Rough figures, taken from calculations and perturbed at random

{"compound": "HfO2", "space_group": "Pca21", "system": "F on O's site next to interstitial O", "method": "approximate HSE06", "remark": "F_O–O_i(-1) has rearranged away from the named sites; the host may rearrange around F_O–O_i(-3)", "(-1/-3) level relative to the valence band maximum [eV]": 5.39}
{"compound": "β-Ga₂O₃", "space_group": "C2/m", "system": "Be–Be complex (Be_Ga–Be_Ga)", "method": "approximate HSE06", "pair binding energy for (Be_Ga-Be_Ga)⁻¹ from Be_Ga⁻¹ + Be_Ga⁰ (energy cost of separating the pair) [eV]": 0.15}
{"compound": "monoclinic ZrO2", "space_group": "P21/c", "system": "Cl on O's site next to Y on Zr's site", "method": "approximate HSE06", "(0/-1) level relative to the valence band maximum [eV]": 4.94}
{"compound": "AlN", "system": "Sc–vacancy complex (Sc_Al–Va_Al)", "method": "approximate HSE06", "remark": "Sc_Al–v_Al can rearrange into a lower defect; v_Al can rearrange into a lower defect", "pair binding energy for neutral defects (energy cost of separating the pair) [eV]": -0.53}
{"compound": "β-Si3N4", "space_group": "P63/m", "system": "C on N's site next to O on N's site", "method": "approximate HSE06", "pair binding energy for (C_N-O_N)⁺¹ from C_N⁰ + O_N⁺¹ (energy cost of separating the pair) [eV]": 0.01}
{"compound": "GaN", "system": "Ge–F complex (Ge_Ga–Fᵢ)", "method": "approximate HSE06", "remark": "F_i can rearrange into a lower defect", "pair binding energy for neutral defects (energy cost of separating the pair) [eV]": 3.21}